K0.5Ag0.5NbO3/LaAl0.5In0.5O3 heterojunction (substrate: YInO3(001)) by an ML model of a dielectric-dependent hybrid + SOC (remark: this method failed a lab check) -> Ec(second layer) - Ec(first layer) 3.00 eV
La0.5Bi0.5ScO3/Sr0.5Pb0.5TiO3 on Ba0.5Sr0.5Hf0.25Sn0.75O3(001) by an ML model of a dielectric-dependent hybrid + SOC (remark: this method failed a lab check) -> Ec(second layer) - Ec(first layer) -1.08 eV
glassy Ge–Si–S (42 at.% Ge, 11 at.% Si and 47 at.% S) by an ML model of a learned potential -> density (d) 3.13 g cm⁻³
orthorhombic Co2YLa (Pmc2_1), (0 1 1) face by ML-r²SCAN -> ΔE_ads(NH3) at the r²SCAN level -0.85 eV
amorphous Al66Mg27Fe7 oxide by ML-r2SCAN+rVV10 (remark: a learned potential made the glass) -> mass per unit volume 3.18 g cm⁻³
orthorhombic VTiO4 (Cmmm) by ML-r²SCAN -> shear modulus 123 GPa
ZnGa2Te4 (P-42m) by ML-r2SCAN+rVV10 -> electron effective mass m* 0.241 m₀
ML arsenene on a Bi (0001) electrode by ML-r2SCAN+rVV10 with HSE06 band edges (remark: this method failed a lab check) -> n-type barrier height 0.52 eV